Surrogate-model predictions

With ML-estimated HSE06 hybrid DFT, we obtain for the Re–vacancy pair moving on the Si sublattice in 4H-carborundum (space group P63mc) (neutral charge state) a migration barrier of 4.87 eV.